| Crystal | Space group | Case | Theory | Remark | Result |
|---|---|---|---|---|---|
| Sr3GaP3 (strontium gallium phosphide) | No. 64 | native P interstitial | ML-r2SCAN+rVV10 with HSE06 band edges | further charges may be stable | (0/−1) charge transition level above the VBM 0.93 eV |
| PtZn contact on CdSe(10-10) | - | - | ML-r2SCAN meta-GGA | - | interfacial energy per unit area (γ_int) 0.96 J m-2 |
| largely disordered TaCo/amorphous HfO2, interfacial oxygen 2 nm⁻² | - | - | ML-r2SCAN meta-GGA | a learned potential made the glass; this method failed a lab check | effective work function of the metal on the dielectric 4.04 eV |
| K2Tl3Sb3Pb2F22 | No. 2 | - | ML-r2SCAN meta-GGA | - | average electron effective mass 1.58 m₀ |
| ErCoGe (erbium cobalt germanide) | No. 62 | one cobalt and one germanium atom with their lattice sites swapped, charge: 0 | ML-r2SCAN meta-GGA | - | formation energy of a close antisite pair 2.11 eV |
| bilayer Pb3As2Se6 | - | - | ML-r2SCAN+rVV10 | this method failed a lab check | interfacial work of separation 0.333 J m-2 |
| melt-quenched amorphous (SiO2)0.734(Al2O3)0.073(BaO)0.136(Ta2O5)0.056 | - | - | ML-r2SCAN with HSE06's shift | a learned potential made the glass; this method failed a lab check | estimated Tauc band gap 5.67 eV |
| Na3BS3 | No. 62 | - | ML-r2SCAN meta-GGA | without LO-TO splitting | top zone-centre optical mode 855 cm-1 |